Values estimated by a neural network (not calculations)

formula  symmetry  case  functional  result
hexagonal AgPO₂  P6̄m2  temperature: 300  ML-r2SCAN+rVV10  isotope-pure κph at T = 300 K, averaged over directions (BTE, r2SCAN) 4 W/(m·K)
monoclinic Ba₂GaTaO₆  P2₁/c  at 300 K  ML-DFT-r2SCAN  lattice thermal conductivity without isotope scattering 5 W/(m·K)